Estimates from a network trained on simulations for materials that may not exist (not calculations).

We ran ML-r²SCAN on Sr3Sc2WO9 (P-3m1) and found that its r2SCAN electronic dielectric constant is 4.39.
We ran ML-r2SCAN and r2SCAN+rVV10 on Ag3 P1 S4 (Pnma) and found that its electronic dielectric constant is 6.47.
When Ac1 La1 Li2 O16 W4 (P21/m) is calculated with ML-r²SCAN, the electronic dielectric constant is 4.04.
When As3 Cd1 In3 Na3 P3 Zn2 (Pmm2) is calculated with ML-r²SCAN, the r2SCAN electronic dielectric constant is 10.4.
When Ga2 Te4 Zn1 (I-4) is calculated with ML-r2SCAN and r2SCAN+rVV10, the electronic dielectric constant is 9.0.
We ran ML-r²SCAN on TlMoO4F (C2/m) and found that its electronic dielectric constant is 3.37.
When Ge1 In2 N4 Zn1 (I-42m) is calculated with ML-HSE06, the electronic dielectric constant is 6.15.
We ran ML-r²SCAN on As1 Ba2 Mg1 N1 (P21/m) and found that its electronic dielectric constant is 7.70.
When U2Cu4TeMoO16 (P21/c) is calculated with ML-HSE06, the electronic dielectric constant is 4.56.
When Fe1 Nb2 O6 (P42/mnm) is calculated with ML-HSE06, on the structure from r2SCAN+U, the electronic dielectric constant is 5.69.
We ran ML-r²SCAN on O3 Os1 Rb2 (C2/m) and found that its r2SCAN electronic dielectric constant is 3.36.
We ran ML-HSE06 on C32H36N2 (P-1) and found that its electronic dielectric constant is 2.92.
When Ca1 O3 Si1 (P-1) is calculated with ML-r²SCAN, the electronic dielectric constant is 2.76.
We ran ML-r²SCAN on Ge1 Hf1 Na2 O5 (P4/nmm) and found that its r2SCAN electronic dielectric constant is 3.05.
When Ni1 S5 Sr2 Ta1 (P21) is calculated with ML-r²SCAN, the r2SCAN electronic dielectric constant is 8.4.
When Mn3 O10 Pb4 (Cmce) is calculated with ML-r2SCAN+U and HSE06, the electronic dielectric constant is 6.71.
We ran ML-r²SCAN on I1 P1 Se2 Zn4 (I-42m) and found that its electronic dielectric constant is 6.63.
When C2 Ca1 Ga2 (P-3m1) is calculated with ML-HSE06, the electronic dielectric constant is 8.4.
We ran ML-r²SCAN on NaSc3Ti2WO12 (I-42m) and found that its electronic dielectric constant is 4.72.
When Ag2 Ca1 S4 Sn1 (I222) is calculated with ML-r²SCAN, the electronic dielectric constant is 6.29.
When Ge1 Se1 (Pnma) is calculated with ML-r²SCAN, the electronic dielectric constant is 12.5.
When C16H12Cl2SnN8 (P-1) is calculated with ML-HSE06, the electronic dielectric constant is 3.16.
We ran ML-r2SCAN and r2SCAN+rVV10 on In4 Rb1 S5 (C2/c) and found that its electronic dielectric constant is 5.82.
When KLiTa2O6 (R3) is calculated with ML-r²SCAN, the r2SCAN electronic dielectric constant is 4.57.